ML estimates for known or invented materials (not calculations).

tetragonal HgCdTe2 (100) [zincblende (110)] deposited on antifluorite Li2O (111) by ML-r²SCAN+rVV10 with HSE06 band edges → band offset VBM(film) − VBM(substrate) 0.7 eV
orthorhombic CsCuO (100) deposited on trigonal ZrS2 (0001) by ML-r²SCAN+rVV10 with HSE06 band edges → band offset VBM(film) − VBM(substrate) 0.9 eV
R-3m RbTmS2(10-11) on P42/mnm SnO2(100) by ML-r²SCAN+rVV10 with HSE06 band edges (remark: 4f levels left out) → band offset VBM(film) − VBM(substrate) 2.4 eV
F-43m SiGe(110) on P42/nmc HfO2(100) by ML-r²SCAN+rVV10 with HSE06 band edges → band offset VBM(film) − VBM(substrate) 4.6 eV
Pm-3m RbHgF3(100) on P63/m Ca5P3O12F(11-20) by ML-r²SCAN+rVV10 with HSE06 band edges → band offset VBM(film) − VBM(substrate) 0.6 eV
PbFCl-type LaSF (001) deposited on cubic GaSb (110) by ML-r²SCAN+rVV10 with HSE06 band edges → band offset VBM(film) − VBM(substrate) -2.5 eV
SiO2 (100) [P41212] deposited on monoclinic Nb2O5 (100) by ML-r²SCAN+rVV10 with HSE06 band edges → band offset VBM(film) − VBM(substrate) -0.6 eV
tetragonal CdSnP2 (100) deposited on Ca3Sn2O7 (100) [Cmcm] by ML-r²SCAN+rVV10 with HSE06 band edges → band offset VBM(film) − VBM(substrate) 2.7 eV
cubic RbF (100) deposited on cubic La2Hf2O7 (110) by ML-r²SCAN+rVV10 with HSE06 band edges → band offset VBM(film) − VBM(substrate) -2.0 eV
cubic CaS (100) deposited on tetragonal SnO2 (100), coincidence cell 2 by ML-r²SCAN+rVV10 with HSE06 band edges → band offset VBM(film) − VBM(substrate) 2.6 eV
rock-salt MgO (100) deposited on rhombohedral BaTiF6 (11-20) by ML-r²SCAN+rVV10 with HSE06 band edges → band offset VBM(film) − VBM(substrate) 4.2 eV
tetragonal LiOH (001) deposited on orthorhombic GeSe (100) by ML-r²SCAN+rVV10 with HSE06 band edges → band offset VBM(film) − VBM(substrate) -1.7 eV
cubic Ca3BiN (110) deposited on tetragonal SrCu2O2 (101), coincidence cell 2 by ML-r²SCAN+rVV10 with HSE06 band edges → band offset VBM(film) − VBM(substrate) 2.4 eV
rhombohedral SnSb2Te4 (0001) deposited on trigonal SiO2 (10-10), coincidence cell 3 by ML-r²SCAN+rVV10 with HSE06 band edges → band offset VBM(film) − VBM(substrate) 4.2 eV
trigonal La2O3 (01-11) deposited on trigonal Se (10-10) by ML-r²SCAN+rVV10 with HSE06 band edges → band offset VBM(film) − VBM(substrate) -1.3 eV
tetragonal BaZrN2 (001) deposited on monoclinic Te2O5 (001) by ML-r²SCAN+rVV10 with HSE06 band edges → band offset VBM(film) − VBM(substrate) 2.3 eV
InSe (0001) [P63/mmc] deposited on h-YInO3 (10-10) by ML-r²SCAN+rVV10 with HSE06 band edges → band offset VBM(film) − VBM(substrate) 0.5 eV
cubic PbTiO3 (100) deposited on hexagonal Mg3BN3 (10-10) by ML-r²SCAN+rVV10 with HSE06 band edges → band offset VBM(film) − VBM(substrate) -1.1 eV
orthorhombic Sn2S3 (001) deposited on cubic PrN (100), coincidence cell 2 by ML-r²SCAN+rVV10 with HSE06 band edges (remark: 4f levels left out) → band offset VBM(film) − VBM(substrate) -0.5 eV
Fm-3m LiBr(100) on Fm-3m Rb2O(111) by ML-r²SCAN+rVV10 with HSE06 band edges → band offset VBM(film) − VBM(substrate) -4.4 eV
R-3c AlF3(01-12) on R-3m AgScO2(0001) by ML-r²SCAN+rVV10 with HSE06 band edges → band offset VBM(film) − VBM(substrate) -7.2 eV
trigonal ZrS2 (0001) deposited on rhombohedral KLaTe2 (10-14) by ML-r²SCAN+rVV10 with HSE06 band edges → band offset VBM(film) − VBM(substrate) -1.4 eV
Fm-3m HfO2(110) on R-3m KPrS2(10-14) by ML-r²SCAN+rVV10 with HSE06 band edges (remark: 4f levels left out) → band offset VBM(film) − VBM(substrate) -1.5 eV
cubic C (111) deposited on rhombohedral Ga2O3 (10-11), coincidence cell 2 by ML-r²SCAN+rVV10 with HSE06 band edges → band offset VBM(film) − VBM(substrate) 2.1 eV